| Formula | Symmetry | Method | Result |
|---|---|---|---|
| IrTa8C4S8 | R-3m | ML-DFT (r2SCAN) | rms Fermi velocity ⟨v_F²⟩^(1/2) 5.32 ×10⁵ m/s |
| Ta₅SrO₈ | P4/m, no. 83 | ML-DFT (r2SCAN) | DOS at the Fermi level 0.135 per eV per atom |